crystal  space group  method  remark  result
rhombohedral ZnGe(SO<sub>4</sub>)<sub>3</sub>  R3c  ML-DFT-r2SCAN  -  max. energy harvesting FoM 1.21 GPa
tetragonal Ho<sub>14</sub>Ag<sub>2</sub>Ge<sub>8</sub>Ir<sub>7</sub>Au<sub>2</sub>  I-4m2  ML-DFT-r2SCAN  -  Young's modulus 129 GPa
Mg7Ti6CdSe20  Pban  ML-DFT-r2SCAN  -  Young's modulus 70 GPa
TiC on Si(110)  -  ML-r2SCAN with HSE06 band edges  this method failed a lab check  hole injection barrier 0.71 eV